Estimated by a model fitted to DFT

When Lu on Hf's site next to Mg on Hf's site in polar orthorhombic HfO2 is calculated with estimated HSE06, the binding energy (positive if they attract) (Lu_Hf(-1) + Mg_Hf(0) → Lu_Hf–Mg_Hf(-1)) is 0.6 eV.